Values estimated by a neural network (not calculations).

U2Rh2Sn [No. 127]
functional: ML-r²SCAN
shear modulus: 36.9 GPa

Sc4CuMnAu9 [No. 79]
functional: ML-r²SCAN
shear modulus: 39.9 GPa

Ir5Zn [No. 123]
functional: ML-r²SCAN
shear modulus: 167 GPa

LiGa2AsO2 [I-4m2]
functional: ML-r²SCAN
shear modulus: 44.5 GPa